# Values estimated by a neural network (not first-principles results)

We ran ML-r2SCAN+rVV10 on BaSr2Ga3Si6Bi5 (space group P-42m) and found that its estimated band gap is 0.00 eV. When amorphous B53Si37P10 oxide is calculated with ML-r²SCAN (remark: a learned potential made the glass), the ε(0) is 3.71. We ran ML-r²SCAN on the (110) facet of BaNNa (space group P2₁3) and found that its ionization energy is 1.84 eV. We ran ML-r2SCAN+rVV10 on Ta₃N₅(001) on AlInP₂(112) [zincblende (110)] (remark: this method failed a lab check) and found that its separation work is 1.24 J/m^2. We ran ML-r2SCAN+rVV10 with HSE06 band edges on LaMg₂(110)/CuPN₂(100) (remark: this method failed a lab check) and found that its n-SBH is 1.89 eV. We ran ML-r2SCAN with HSE06 band edges on a F substitutional on S in HfMgMnS₄ (space group Imma) (in the growth environment that most promotes this defect) (remark: further charges may be stable) and found that its formation energy for EF in the middle of the band gap is 0.18 eV. When PdSn4 on 4H-SiC(0001) is calculated with ML-r²SCAN, the interfacial energy σ is 1.56 J/m^2. When Pm-3n Mo3Si(100) on P-43m Cu3VSe4(100) is calculated with ML-r2SCAN+rVV10 with HSE06 band edges (remark: this method failed a lab check), the n-SBH is 0.67 eV. When BeTe(110) with a HfRh₃ overlayer is calculated with ML-r2SCAN with HSE06 band edges (remark: this method failed a lab check), the n-SBH is 1.74 eV. We ran ML-r²SCAN on As₂GaInRb₄Te₂ (space group C2) (temperature: 300) and found that its isotropic average of the lattice thermal conductivity tensor at 300 K without isotopic disorder (phonon Boltzmann equation, r2SCAN meta-GGA) is 0.46 W/m·K. When interstitial Cu in C22H14 (space group P21) is calculated with ML-HSE06 (remark: further charges may be stable), the charge-state transition level (+1/0) referenced to the VBM is 2.15 eV. When CuTe(001)/hexagonal GaN(112̄0) is calculated with ML-r2SCAN+rVV10 with HSE06 band edges (remark: this method failed a lab check), the n-SBH is 1.78 eV.